At the ML-r2SCAN+U shifted to the HSE06 gap level, lithium zinc nickel fluoride (LiZnNiF₆) in P4₂nm shows a Abbe number of 10.9. According to ML-r2SCAN shifted to the HSE06 gap, CsB₃H₈ in Cmcm has a Abbe number of 47.6. At the ML-r2SCAN+rVV10 shifted to the HSE06 gap level, NaGaGe₂F₈ in P-1 shows a Abbe number of 36.2. According to ML-r2SCAN+rVV10 shifted to the HSE06 gap, CsAlSb₂Se₃S₄ in C2 has a Abbe number of 7.2. According to ML-r2SCAN+U shifted to the HSE06 gap, lithium copper hydride (LiCuH₂) in P2₁/m has a Abbe number of 6.7. At the ML-r2SCAN+rVV10 shifted to the HSE06 gap level, C₁₀H₁₀P₂O₂Pb in Cc shows a Abbe number of 20.5. According to ML-r2SCAN+rVV10 shifted to the HSE06 gap, Ca₂Ag₄Sn₃GeCl₁₆ in P1 has a Abbe number of 18.0. According to ML-r2SCAN shifted to the HSE06 gap, Zn₂HF₃ in Amm2 has a Abbe number of 55.3. According to ML-r2SCAN+U shifted to the HSE06 gap, Ti₁₇O₂₄N₆ in C2 has a Abbe number of 10.4. At the ML-r2SCAN+U+rVV10 shifted to the HSE06 gap level, cadmium vanadium chloride (CdVCl₄) in C2/m shows a Abbe number of 34.6. At the ML-r2SCAN shifted to the HSE06 gap level, potassium silver fluoride (K₂AgF₄) in P2₁/c shows a Abbe number of 30.0. At the ML-r2SCAN+rVV10 shifted to the HSE06 gap level, francium potassium bromide (FrK₄Br₅) in Immm shows a Abbe number of 39.0.